# Predictions of a model fitted to DFT for real and hypothetical materials

crystal & space group & system & theory & r²SCAN ΔE$_{ads}$(F) [eV] \\
\hline
intermetallic Sr$_{4}$In & Pbcm & (010) slab & ML-DFT-r2SCAN & -3.41 \\